The numbers that follow are not calculations or measurements: all are machine-learned estimates of what the specified method would give. Some random noise has been added.

For the Pt(001)/scheelite-structured SrMoO$_4$(112) junction incorporating 3.7 F atoms per square nanometre (remark: this method failed a lab check: a work of adhesion's change between two substrates), the ML-r²SCAN+rVV10 relaxed work of separation is about 1.0 J/m2.
The predicted dopant segregation energy for an interstitial Mo atom located at the Si(001)/MoN boundary (remark: an idealized interface), using ML-r2SCAN meta-GGA, is -1.3 eV.
Note that the ML-r2SCAN meta-GGA work of separation for molybdenum disilicide-structured MoSi$_2$(101) covered first with 13.6 atoms/nm² of B and then with Al(111) (remark: not checked against measurements) is about 2.0 J/m2.
The value we adopt for the ML-r²SCAN+rVV10 relaxed separation work of Pd(001) deposited over 3.2 H atoms per square nanometre on fluorite-structured CdF$_2$(111) (remark: this method failed a lab check: a work of adhesion's change between two substrates) is 1.0 J/m2.
The value we adopt for the ML-r²SCAN+rVV10 relaxed adhesion energy (work per area to split the interface, minimized over which surface keeps the impurity) of the Al(001)-on-Al$_2$O$_3$(0001) (corundum type) interface carrying 8.2 C atoms per square nanometre (remark: this method failed a lab check: a work of adhesion's change between two substrates) is about 1.1 J/m2.
ML-HSE06 hybrid DFT pair binding energy (energy released on pairing) for neutral pair from neutral constituents for the aluminum-niobium pair (Al_i–Nb_i) in α-germanium: about 1.48 eV.
With ML-HSE06 hybrid DFT, the binding energy (positive if they attract) (between neutral defects) for Al on Ge's site next to H on Ge's site in diamond-cubic Ge (Fd-3m) is 0.28 eV.
